tetragonal HPa(101) surface [P4<sub>2</sub>/mmc]
functional: ML-r2SCAN
adsorption energy of F by r2SCAN: -2.60 eV

cubic Ca<sub>3</sub>BiN(110)/SnSe(100) (Pnma) junction
functional: ML-r²SCAN+rVV10
remark: this method failed a lab check
work of separation: 0.70 J/m²

orthorhombic AuEr<sub>5</sub>Pd<sub>2</sub>(100) surface [Pnma]
functional: ML-r2SCAN
work function: 3.04 eV

amorphous Ga52Nb48 oxide
functional: ML-r²SCAN with HSE06's shift
remark: a learned potential made the glass; this method failed a lab check
predicted Tauc gap: 4.40 eV

Hf7Ti7SiGeO32 [Pmm2]
functional: ML-r²SCANh
electronic permittivity: 4.79

defect chalcopyrite ZnAl<sub>2</sub>Te<sub>4</sub>(100) deposited on tetragonal Sr<sub>4</sub>As<sub>2</sub>O(001)
functional: ML-r²SCAN+rVV10 with HSE06 band edges
valence offset (film less substrate): -1.30 eV

monolayer ZrSe3 on ZrTe2
functional: ML-r²SCAN+rVV10 with HSE06 band edges
remark: this method failed a lab check
electron barrier: 0.45 eV

cubic aluminum [Fm-3m], dilute V dopant
functional: ML-r2SCAN
heat of solution from its element: -0.74 eV

RbAlGeO4 [R3m]
functional: ML-r2SCAN
formation energy: -2.44 eV per atom

monoclinic barium selenate(010) surface [P2<sub>1</sub>/c]
functional: ML-r²SCAN+rVV10
surface energy: 0.50 J/m²

F in Cu at 700 K
functional: ML-r2SCAN
free energy of segregation to grain boundaries: -0.92 eV

SrGa4Ag2GeSe7S [R3c], Se vacancy
functional: ML-HSE06
remark: further charges may be stable
transition level above valence band (0/-1): 1.41 eV

hexagonal Hf<sub>2</sub>In<sub>2</sub>N [P6<sub>3</sub>/mmc]
functional: ML-r2SCAN
predicted band gap: 0.00 eV

WMoO6 [P21/c]
functional: ML-r²SCAN+U
hole mass: 2.82 m_e

monoclinic AgGa<sub>4</sub>LiSb<sub>2</sub>Te<sub>4</sub> [P2<sub>1</sub>/m]
functional: ML-r²SCAN+D4
bulk modulus: 39.0 GPa

trigonal RhRuSb<sub>2</sub>(01-11) surface [P-3m1]
functional: ML-r2SCAN
surface energy: 1.18 J/m²